Machine-learning estimates for possibly hypothetical materials (not first-principles results)

formula  functional  remark  separation work [J m-2]
I41/amd HfSiO4(110) on P4/nmm SrHBr(001)  ML-r2SCAN+rVV10  this method failed a lab check  0.23
hexagonal NbAu2 (11-20) on a tetragonal Cs2HgO2 (001) substrate  ML-r2SCAN+rVV10  this method failed a lab check  0.58
Pnma NiGe(011) on Ia-3 Lu2O3(110)  ML-r2SCAN+rVV10  this method failed a lab check  1.38
P63/mmc Zn(0001) on C2221 BaNb2O6(001)  ML-r2SCAN+rVV10  this method failed a lab check  0.54
Pm-3m YPt3(110) on I-42d ZnGeP2(110)  ML-r2SCAN+rVV10  this method failed a lab check  3.09
rhombohedral KLaO2 (10-14) on a trigonal CaCd2P2 (0001) substrate  ML-r2SCAN+rVV10  this method failed a lab check  0.79
I-43m Pd16S7(110) on P42/nmc ZrO2(001)  ML-r2SCAN+rVV10  this method failed a lab check  1.09
hexagonal aluminum nitride (10-10) on a tetragonal tantalum dioxide (100) substrate  ML-r2SCAN+rVV10  this method failed a lab check  2.08
Pm-3m RuAl(110) on F-43m SiGe(110)  ML-r2SCAN+rVV10  this method failed a lab check  3.66
cubic LiZn (110) on a cubic sodium chloride (110) substrate, lattice match 2  ML-r2SCAN+rVV10  this method failed a lab check  0.52
Fd-3m ZrMo2(110) on Pnnm InS(010)  ML-r2SCAN+rVV10  this method failed a lab check  3.32
cubic zirconium nitride (100) on a tetragonal copper dialuminide (101) substrate  ML-r2SCAN+rVV10  this method failed a lab check  1.85
hexagonal ZrNi3 (0001) on a rhombohedral thallium bismuth sulfide (0001) substrate  ML-r2SCAN+rVV10  this method failed a lab check  1.31
hexagonal rhenium (10-10) on a monoclinic scandium tantalate (010) substrate  ML-r2SCAN+rVV10  this method failed a lab check  1.62
trigonal zirconium diselenide (0001) on an orthorhombic indium vanadate (011) substrate  ML-r2SCAN+rVV10  this method failed a lab check  0.29
P63/mmc Nb2GaC(0001) on Fd-3m Ge(100), fit 3  ML-r2SCAN+rVV10  this method failed a lab check  3.42
Pnma Ru4Si3(001) on Cmc21 Si2N2O(010), fit 3  ML-r2SCAN+rVV10  this method failed a lab check  2.32
tetragonal zirconium trialuminide (001) on an orthorhombic titanium monosilicide (210) substrate  ML-r2SCAN+rVV10  this method failed a lab check  2.66
Pm-3m MgAg(100) on Imm2 Cu2SnTe3(010)  ML-r2SCAN+rVV10  this method failed a lab check  1.20
hexagonal NbAu2 (10-10) on a cubic scandium oxide (100) substrate  ML-r2SCAN+rVV10  this method failed a lab check  2.30
cubic hafnium carbide (100) on a tetragonal BaAu2O4 (112) substrate  ML-r2SCAN+rVV10  this method failed a lab check  2.89
tetragonal molybdenum dioxide (100) on a tetragonal zinc gallium selenide (100) substrate  ML-r2SCAN+rVV10  this method failed a lab check  0.40
hexagonal copper scandium oxide (11-20) on an orthorhombic cesium lead bromide (010) substrate  ML-r2SCAN+rVV10  this method failed a lab check  0.87
cubic strontium titanate (110) on a cubic NbRuSb (110) substrate  ML-r2SCAN+rVV10  this method failed a lab check  1.84